Surrogate-model predictions

rutile-type GeO2(101) covered by Fe(110) by estimated r²SCAN+rVV10 (remark: this method failed a lab check: a work of adhesion's change between two substrates) => work of separation 2.53 J/m²